Estimated by a model fitted to DFT

With estimated r²SCAN+rVV10, we obtain for Re(10-10) [P6_3/mmc] grown on Pr2O2Te(101) [I4/mmm] (remark: this method failed a lab check: work of separation) a work of separation per unit area of 1.52 J m-2.
Calculations on Im-3m Nb(110) on Cmce P(010) with estimated r²SCAN+rVV10 (remark: this method failed a lab check: work of separation) yield a work of separation per unit area of 3.15 J m-2.